Estimates from a network trained on simulations for known or invented materials (not first-principles results).

Q: What does ML-r²SCAN on a learned potential's paths give for gallium interstitial migration in Ta₇Ru₆Ga₈ (P6/m, No. 175) (path: the easiest)?
A: The migration energy barrier is 0.58 eV.

Task: estimate the ML-HSE06 on a learned potential's paths result for Zn migration by the interstitial mechanism in Mg3ZnO4 (P63/mmc) (charge: 2, path: the easiest).
Answer: migration energy barrier 0.67 eV

Task: estimate the ML-HSE06 on a learned potential's paths result for copper interstitial migration in Y₂CuGe₄O₁₂ (P-1, No. 2) (ion charge: 2, path: the easiest).
Answer: migration energy barrier 0.99 eV

Q: What does ML-r²SCAN on a learned potential's paths give for cobalt interstitial migration in AlCo (Pm-3m, No. 221) (path: the easiest)?
A: The migration energy barrier is 0.67 eV.

Q: What does ML-r²SCAN+rVV10 on a learned potential's paths give for Te migration by the vacancy mechanism in Bi2TeS2 (P4/nmm) (charge: -2, path: the easiest)?
A: The migration energy barrier is 0.98 eV.

Q: What does ML-r²SCAN+U on a learned potential's paths give for magnesium interstitial migration in MgScGaO₄ (P2/c, No. 13) (ion charge: 1, path: the easiest)?
A: The migration energy barrier is 0.84 eV.

Task: estimate the ML-r²SCAN on a learned potential's paths result for C migration by the vacancy mechanism in C23H38N2O (C2) (charge: 1, path: the easiest).
Answer: migration energy barrier 1.03 eV

Task: estimate the ML-r²SCAN on a learned potential's paths result for beryllium vacancy (V_{Be}) diffusion in BeGaSiN₃ (Cc, No. 9) (ion charge: 2, path: the easiest).
Answer: migration energy barrier 2.30 eV

Task: estimate the ML-r²SCAN on a learned potential's paths result for gallium vacancy (V_{Ga}) diffusion in SrPdGa₃ (Cmcm, No. 63) (path: the easiest).
Answer: migration energy barrier 0.70 eV

Task: estimate the ML-HSE06 on a learned potential's paths result for potassium vacancy (V_{K}) diffusion in potassium oxide (Fm-3m, No. 225) (ion charge: 1, path: the easiest).
Answer: migration energy barrier 0.19 eV

Task: estimate the ML-HSE06 on a learned potential's paths result for zinc vacancy (V_{Zn}) diffusion in Hf₇Zn₂HgO₁₇ (Cmcm, No. 63) (ion charge: 2, path: the easiest).
Answer: migration energy barrier 1.64 eV

Q: What does ML-HSE06 on a learned potential's paths give for oxygen vacancy (V_{O}) diffusion in Nd₃YO₆ (R-3, No. 148) (ion charge: -2, path: the easiest)?
A: The migration energy barrier is 0.85 eV.

Q: What does ML-HSE06 on a learned potential's paths give for arsenic interstitial migration in BiAsS₃ (Pnma, No. 62) (ion charge: 2, path: the easiest)?
A: The migration energy barrier is 0.57 eV.

Task: estimate the ML-HSE06 on a learned potential's paths result for oxygen vacancy (V_{O}) diffusion in SrBiFeTiO₆ (P2₁, No. 4) (ion charge: -2, path: the easiest).
Answer: migration energy barrier 0.61 eV

Q: What does ML-r²SCAN+rVV10 on a learned potential's paths give for P migration by the interstitial mechanism in SmCo2P2 (Pnma) (charge: 2, path: the easiest)?
A: The migration energy barrier is 1.05 eV.

Q: What does ML-r²SCAN on a learned potential's paths give for sulfur vacancy (V_{S}) diffusion in promethium(III) sulfide (R-3c, No. 167) (ion charge: 1, path: the easiest)?
A: The migration energy barrier is 1.08 eV.